A fitted model's guesses for known or invented materials (not simulated directly).

With ML-r²SCAN+rVV10 with HSE06 band edges, we obtain for CuZn(110) on a β-NaFeO2-structured LiGaO2(100) substrate an electron barrier of 1.8 eV. Calculations on Ta(110) on a spinel-structured MgGa2O4(001) substrate with ML-r²SCAN+rVV10 with HSE06 band edges yield an electron barrier of 0.9 eV. Calculations on Au3Hf in contact with HfO2 with ML-r²SCAN (remark: a learned potential made the glass) yield a unrelaxed work of separation of 2.3 J/m². With ML-r²SCAN, we obtain for the (201) surface of WY2Si2 (space group P4/mbm) a work function of 3.7 eV. With ML-HSE06, we obtain for manganese incorporated on the molybdenum sublattice (Mn_Mo) in ErMoO4F (space group P21/c) (remark: further charges may be stable; 4f levels left out) a transition level above valence band (+1/0) of 1.1 eV. With ML-r²SCAN, we obtain for Sr2Ga2B6Te3O22 (space group P21) a mean electron mass of 2.0 electron masses. With ML-r²SCAN, we obtain for glassy hafnium aluminum oxynitride (Hf0.92Al0.08O1.55N0.273) (remark: a learned potential made the glass) a static dielectric constant of 20. With ML-r²SCAN+rVV10, we obtain for Ag2PdCl4 (silver tetrachloropalladate(II)) (space group Pbca) a shear modulus of 8 GPa. Calculations on PbS2 (lead disulfide) (space group Pa-3) with ML-r²SCAN and r²SCAN+rVV10 yield a static permittivity of 27. Calculations on Ra2SrPoO6 (space group R-3) with ML-r²SCAN yield a hole mass of 3 m_e. Calculations on glassy Si0.6Y0.35Sc0.05O1.8 with an ML model of a learned potential yield a density of 3.4 g/cm³. With ML-r²SCAN, we obtain for Hf15Ti5Bi3Sb (space group Cmmm) a plasma frequency of 2.0 eV.